Properties predicted by machine learning for possibly hypothetical materials:

Crystal; Symmetry; Case; Method; Migration barrier [eV]
Cr2IrN; R3m; migration of the chromium interstitial, path: the easiest; ML-r2SCAN on a learned potential's paths; 1.02